Properties predicted by machine learning.

* Sc2HfCo9 (#166): ML-r²SCAN resistivity times mean free path along worst axis 14.6 ×10⁻¹⁶ Ω m²
* Ba2Ag6Ge3 (#189): ML-r²SCAN unscreened plasma energy of free electrons 3.21 eV
* ErIn2Ge2 (#164): ML-r²SCAN elastic constant (C33) 93 GPa
* Li3PaNp2As6 (#12): ML-r²SCAN magnetic moment 0.000 μB per atom